Task: estimate the ML-r2SCAN+rVV10 result for single-layer InSe in contact with Ti2CCl2.
Answer: work of adhesion W_adh for rigid separation 0.22 J m⁻²

Q: What does ML-r2SCAN+rVV10 give for single-layer InSe in contact with Zn(0001)?
A: The work of adhesion W_adh for rigid separation is 0.35 J m⁻².